# Estimates from a network trained on simulations for possibly hypothetical materials (not calculations)

With ML-r2SCAN+rVV10 with HSE06 band edges, we obtain for P6/mmm Li3N(10-10) on P-1 HfZrO4(001) [baddeleyite (001)] a barrier height for holes going from Li3N to HfZrO4 of 2.9 eV.

Calculations on the SrSiO3(10-1) (C2/c)/SiO2(001) (P41212) heterojunction with ML-r2SCAN+rVV10 with HSE06 band edges yield a barrier height for holes going from SrSiO3 to SiO2 of 1.1 eV.

Calculations on the GeTe(111) (Fm-3m)/Ge2As2Te5(0001) (P-3m1) heterojunction with ML-r2SCAN+rVV10 with HSE06 band edges yield a barrier height for holes going from GeTe to Ge2As2Te5 of 0.5 eV.

Calculations on the MnO(100) (Fm-3m)/Cu2ZnSnS4(001) (I-4) heterojunction, coincidence cell 2 with ML-r2SCAN+rVV10 with HSE06 band edges yield a barrier height for holes going from MnO to Cu2ZnSnS4 of -0.6 eV.

Calculations on the HfS2(0001) (P-3m1)/K3P(10-10) (P63/mmc) heterojunction with ML-r2SCAN+rVV10 with HSE06 band edges yield a barrier height for holes going from HfS2 to K3P of -1.2 eV.

With ML-r2SCAN+rVV10 with HSE06 band edges, we obtain for the K3AuO(100) (Pm-3m)/Al2O3(0001) (R-3c) heterojunction a barrier height for holes going from K3AuO to Al2O3 of 2.7 eV.

With ML-r2SCAN+rVV10 with HSE06 band edges, we obtain for the AlP(110) (F-43m)/SiS2(010) (Ibam) heterojunction a barrier height for holes going from AlP to SiS2 of 0.8 eV.

Calculations on the Ga2Te5(100) (I4/m)/Rb2TeCl6(100) (Fm-3m) heterojunction with ML-r2SCAN+rVV10 with HSE06 band edges yield a barrier height for holes going from Ga2Te5 to Rb2TeCl6 of -0.1 eV.

Calculations on the CaPdF6(11-20) (R-3)/InP(100) (F-43m) heterojunction with ML-r2SCAN+rVV10 with HSE06 band edges yield a barrier height for holes going from CaPdF6 to InP of -3.2 eV.

With ML-r2SCAN+rVV10 with HSE06 band edges, we obtain for the Cu2GeS3(010) (Cc)/SrS(100) (Fm-3m) heterojunction a barrier height for holes going from Cu2GeS3 to SrS of 1.1 eV.

With ML-r2SCAN+rVV10 with HSE06 band edges, we obtain for P-4m2 HgCdTe2(001) [zincblende (100)] on Pnma LaAsTe(101) a barrier height for holes going from HgCdTe2 to LaAsTe of -0.3 eV.

With ML-r2SCAN+rVV10 with HSE06 band edges, we obtain for R-3c Ga2O3(0001) on P21/m PbTi3O7(100) a barrier height for holes going from Ga2O3 to PbTi3O7 of -1.0 eV.

With ML-r2SCAN+rVV10 with HSE06 band edges, we obtain for Cmc21 Si2N2O(110) on Pnma SrY2O4(100), fit 2 a barrier height for holes going from Si2N2O to SrY2O4 of -0.1 eV.

Calculations on the K3Bi(0001) (P63/mmc)/CaZn2P2(0001) (P-3m1) heterojunction with ML-r2SCAN+rVV10 with HSE06 band edges yield a barrier height for holes going from K3Bi to CaZn2P2 of 0.5 eV.

Calculations on the MgS(100) (Fm-3m)/Cu2CdGeTe4(110) (I-42m) heterojunction with ML-r2SCAN+rVV10 with HSE06 band edges yield a barrier height for holes going from MgS to Cu2CdGeTe4 of -1.3 eV.

Calculations on the MgGeN2(010) (Pna21)/CaGe2O5(10-1) (P-1) heterojunction with ML-r2SCAN+rVV10 with HSE06 band edges yield a barrier height for holes going from MgGeN2 to CaGe2O5 of 1.2 eV.

Calculations on P63mc CdSe(11-20) on I4/mmm Ba2SnO4(001), fit 2 with ML-r2SCAN+rVV10 with HSE06 band edges yield a barrier height for holes going from CdSe to Ba2SnO4 of 1.0 eV.

With ML-r2SCAN+rVV10 with HSE06 band edges, we obtain for the LaSF(001) (P4/nmm)/Si(111) (Fd-3m) heterojunction a barrier height for holes going from LaSF to Si of -2.1 eV.

With ML-r2SCAN+rVV10 with HSE06 band edges, we obtain for the Ca3BiN(110) (Pm-3m)/Ca4As2O(001) (I4/mmm) heterojunction a barrier height for holes going from Ca3BiN to Ca4As2O of 1.4 eV.

Calculations on P2/c ScTaO4(110) on P63/m Si3N4(10-10) with ML-r2SCAN+rVV10 with HSE06 band edges yield a barrier height for holes going from ScTaO4 to Si3N4 of -2.2 eV.

Calculations on the BaCu2S2(001) (Pnma)/Ag3PS4(010) (Pmn21) heterojunction with ML-r2SCAN+rVV10 with HSE06 band edges yield a barrier height for holes going from BaCu2S2 to Ag3PS4 of 0.8 eV.

With ML-r2SCAN+rVV10 with HSE06 band edges, we obtain for the CaB2O4(101) (Pbcn)/Sr4P2O(001) (I4/mmm) heterojunction a barrier height for holes going from CaB2O4 to Sr4P2O of -4.3 eV.

With ML-r2SCAN+rVV10 with HSE06 band edges, we obtain for the SrTiO3(110) (Pm-3m)/SrZnO2(001) (Pnma) heterojunction a barrier height for holes going from SrTiO3 to SrZnO2 of -0.1 eV.

With ML-r2SCAN+rVV10 with HSE06 band edges, we obtain for the BiVO4(010) (C2/c)/Ca4Sb2O(001) (I4/mmm) heterojunction a barrier height for holes going from BiVO4 to Ca4Sb2O of -2.9 eV.

Calculations on the LiCl(100) (Fm-3m)/Mg3NF3(100) (Pm-3m) heterojunction, coincidence cell 2 with ML-r2SCAN+rVV10 with HSE06 band edges yield a barrier height for holes going from LiCl to Mg3NF3 of -1.4 eV.

With ML-r2SCAN+rVV10 with HSE06 band edges, we obtain for the Ca4Bi2O(001) (I4/mmm)/LaSeF(10-12) (P63/mmc) heterojunction a barrier height for holes going from Ca4Bi2O to LaSeF of 2.3 eV.

Calculations on the CuInSe2(110) (I-42d)/CuGaS2(110) (I-42d) heterojunction, coincidence cell 2 with ML-r2SCAN+rVV10 with HSE06 band edges yield a barrier height for holes going from CuInSe2 to CuGaS2 of 0.3 eV.

With ML-r2SCAN+rVV10 with HSE06 band edges, we obtain for the SiO2(110) (I-42d)/Ga2AsP(100) (P-4m2) [zincblende (110)] heterojunction a barrier height for holes going from SiO2 to Ga2AsP of -4.1 eV.

With ML-r2SCAN+rVV10 with HSE06 band edges, we obtain for the Si3Ge(112) (P-4m2) [diamond structure (110)]/BaTiO3(100) (P4mm) heterojunction a barrier height for holes going from Si3Ge to BaTiO3 of 2.8 eV.

With ML-r2SCAN+rVV10 with HSE06 band edges, we obtain for the MgAl2O4(110) (Fd-3m)/La2O3(0001) (P-3m1) heterojunction a barrier height for holes going from MgAl2O4 to La2O3 of -1.0 eV.

With ML-r2SCAN+rVV10 with HSE06 band edges, we obtain for P-3m1 Hf2N2S(0001) on C2/m Ga2O3(100) a barrier height for holes going from Hf2N2S to Ga2O3 of 2.5 eV.

With ML-r2SCAN+rVV10 with HSE06 band edges, we obtain for the La2O3(110) (Ia-3)/GeO2(100) (P42/mnm) heterojunction a barrier height for holes going from La2O3 to GeO2 of 2.4 eV.